Compound & Symmetry & System & Functional & Result \\
\hline
ordered SrTa$_{2}$Te$_{0.5}$S$_{5.5}$ & C2/m & - & ML-DFT (r2SCAN) & formation energy -1.35 eV per atom \\
body-centered cubic niobium & - & dilute Ge solute & ML-DFT (r2SCAN) & heat of solution from its element -1.02 eV \\